Estimates from a network trained on simulations (not first-principles results):

crystal & functional & remark & Young's modulus [GPa] \\
\hline
amorphous P45Si26Ti17Zr12 oxide & ML-r2SCAN+rVV10 & a learned potential made the glass & 64 \\
amorphous Ag–Ge–Sb–Te (19 at.% Ag, 40 at.% Ge, 21 at.% Sb and 20 at.% Te) & ML-r2SCAN+rVV10 & a learned potential made the glass & 44.9 \\
amorphous Fe45B35W20 & ML-DFT-r2SCAN & a learned potential made the glass; the modulus is about 15% above a fully relaxed glass's & 228 \\
amorphous zinc indium germanium gallium oxide (In/(Zn+In+Ge+Ga) = 0.24, Ge/(Zn+In+Ge+Ga) = 0.24, Ga/(Zn+In+Ge+Ga) = 0.1) & ML-r2SCAN+rVV10 & a learned potential made the glass & 92 \\
amorphous Ti45N32Si23 oxide & ML-r2SCAN+rVV10 & a learned potential made the glass & 70 \\
amorphous Si72B18Li10 oxide & ML-r2SCAN+rVV10 & a learned potential made the glass & 57 \\
amorphous Si$_{0.885}$C$_{0.115}$:H (4 at.% H, density 2.420 g/cm³) & ML-r2SCAN+rVV10 & a learned potential made the glass & 131 \\
amorphous Te23In5Se72 & ML-r2SCAN+rVV10 & a learned potential made the glass & 16.1 \\
amorphous Si–O–H (60 at.% Si, 9 at.% O and 31 at.% H, density 1.950 g/cm³) & ML-r2SCAN+rVV10 & a learned potential made the glass & 59 \\
amorphous Pb53Ti33Ge14 oxide & ML-r2SCAN+rVV10 & a learned potential made the glass & 45.2 \\
amorphous WAlSiYON (18.88 at.% W, 7.81 at.% Al, 4.88 at.% Si, 0.98 at.% Y, 43.17 at.% O and 24.28 at.% N) & ML-r2SCAN+rVV10 & a learned potential made the glass & 105 \\
amorphous hafnium zirconium tantalum oxide (Zr/(Hf+Zr+Ta) = 0.41, Ta/(Hf+Zr+Ta) = 0.04) & ML-r2SCAN+rVV10 & a learned potential made the glass & 144 \\
amorphous Sb12Te60Si28 & ML-r2SCAN+rVV10 & a learned potential made the glass & 18.5 \\
amorphous Al–P–H (56 at.% Al, 27 at.% P and 17 at.% H, density 2.535 g/cm³) & ML-r2SCAN+rVV10 & a learned potential made the glass & 109 \\
amorphous tin barium magnesium oxide (Ba/(Sn+Ba+Mg) = 0.28, Mg/(Sn+Ba+Mg) = 0.14) & ML-r2SCAN+rVV10 & a learned potential made the glass & 82 \\
amorphous As–P–S (24 at.% As, 8 at.% P and 68 at.% S) & ML-r2SCAN+rVV10 & a learned potential made the glass & 13.0 \\